Machine-learning estimates, not calculations

Within surrogate DFT-HSE06, F incorporated on the Se sublattice complexed with W incorporated on the Zn sublattice (F_{Se}–W_{Zn}) in sphalerite zinc monoselenide (remark: shallow levels aren't counted) is found to have a (+2/+3) triple donor level above the valence band of 0.61 eV.
Within ML-estimated DFT-HSE06, Nb incorporated on the Hf sublattice complexed with interstitial Ni (Nb_{Hf}–Ni_{i}) in baddeleyite-type hafnium dioxide (remark: shallow levels aren't counted) is found to have a (+2/+3) triple donor level above the valence band of 2.04 eV.
Within surrogate DFT-HSE06, C incorporated on the Al sublattice complexed with Y incorporated on the Al sublattice (C_{Al}–Y_{Al}) in theta-aluminium oxide (remark: shallow levels aren't counted) is found to have a (-2/-1) double acceptor level above the valence band of 6 eV.
Within ML-DFT-HSE06, Ba on Zr's site next to interstitial H in monoclinic ZrO2 in P21/c (remark: shallow levels aren't counted) is found to have a (+1/+2) double donor level above the valence band of 0.52 eV.
Cd incorporated on the Si sublattice complexed with interstitial H (Cd_{Si}–H_{i}) in sinoite (disilicon dinitride oxide) was studied in estimated DFT-HSE06 (remark: shallow levels aren't counted), where its (-3/-1) transition level above the valence band equals 5.58 eV.
Within ML-estimated DFT-HSE06, Re incorporated on the Ga sublattice complexed with interstitial vanadium in monoclinic gallia (remark: shallow levels aren't counted) is found to have a (+4/+5) transition level above the valence band of 1.36 eV.
N incorporated on the C sublattice complexed with interstitial Fe (N_{C}–Fe_{i}) in 4H-carborundum was studied in estimated DFT-HSE06 (remark: shallow levels aren't counted), where its (+1/+2) double donor level above the valence band equals 1.41 eV.
Within estimated DFT-HSE06, Sn incorporated on the Zn sublattice complexed with interstitial Co (Sn_{Zn}–Co_{i}) in wurtzite zinc monoxide in #186 (remark: shallow levels aren't counted) is found to have a (+1/+3) transition level above the valence band of 1.79 eV.
Ga incorporated on the P sublattice complexed with Ti incorporated on the In sublattice (Ga_{P}–Ti_{In}) in zinc-blende indium monophosphide in #216 was studied in ML-DFT-HSE06 (remark: shallow levels aren't counted), where its (+1/+2) double donor level above the valence band equals 0.15 eV.
Within ML-predicted DFT-HSE06, N incorporated on the Ge sublattice complexed with Sn incorporated on the Ge sublattice (N_{Ge}–Sn_{Ge}) in zinc-blende Si0.5Ge0.5 (alloy in an ordered configuration) (remark: shallow levels aren't counted) is found to have a (-1/0) acceptor level above the valence band of 0.73 eV.
Within ML-estimated DFT-HSE06, B incorporated on the Si sublattice complexed with Fe incorporated on the Si sublattice (B_{Si}–Fe_{Si}) in HfSiO4 (hafnium(IV) silicate) in #141 (remark: shallow levels aren't counted) is found to have a (-2/-1) double acceptor level above the valence band of 2.18 eV.
Within ML-estimated DFT-HSE06, interstitial H complexed with interstitial Ni (H_{i}–Ni_{i}) in antiferrodistortive strontium titanium oxide (remark: shallow levels aren't counted) is found to have a (+1/+2) double donor level above the valence band of 2.87 eV.
Mo on Ga's site next to a vacancy of As in zinc-blende GaAs in F-43m was studied in ML-predicted DFT-HSE06 (remark: shallow levels aren't counted), where its (-2/-1) double acceptor level above the valence band equals 1.22 eV.
Ba on Sn's site next to interstitial Cr in α-SnO in P4/nmm was studied in ML-estimated DFT-HSE06 (remark: shallow levels aren't counted), where its (+1/+2) double donor level above the valence band equals 0.49 eV.